Rough figures, taken from calculations and perturbed at random.

Method: approximate HSE06; property: binding energy Eb (isolated defects minus complex) for neutral defects; structure: the complex formed by an arsenic-for-tellurium substitution and an arsenic-for-tellurium substitution in zinc blende CdTe (F-43m) (remark: the host may rearrange around As_Te–As_Te(0)); value: 0.8 eV.
Question: For the complex formed by a silicon-for-aluminum substitution and a silicon-for-aluminum substitution in rhombohedral perovskite LaAlO3, what is the binding energy Eb (isolated defects minus complex) for neutral defects in approximate HSE06? Answer: about -0.3 eV.
The approximate HSE06 functional places the binding energy Eb (isolated defects minus complex) for neutral defects for Ba on Hf's site next to S on O's site in monoclinic HfO2 (P21/c) (remark: the host may rearrange around Ba_Hf(0)) at about 3.45 eV.
The binding energy Eb (isolated defects minus complex) for neutral defects obtained with approximate HSE06 for Sn on Si's site next to interstitial Na in diamond cubic Si (Fd-3m) is about -0.24 eV.
The binding energy Eb (isolated defects minus complex) for neutral defects that approximate HSE06 assigns to the complex formed by a vacant gallium site and an arsenic-for-nitrogen substitution in wurtzite GaN (remark: As_N–v_Ga(0) can rearrange into a lower defect; As_N–v_Ga can rearrange into a lower defect) is about 4.94 eV.
The entry for the complex formed by a vacant oxygen site and a magnesium-for-titanium substitution in anatase TiO2 records the approximate HSE06 binding energy Eb (isolated defects minus complex) for neutral defects as 6.1 eV.
